Estimated by a model fitted to DFT

We ran surrogate r2SCAN+rVV10 on hexagonal SrPd5(0001) on orthorhombic Mo2C(010) and found that its work of separation is 4.1 J/m2.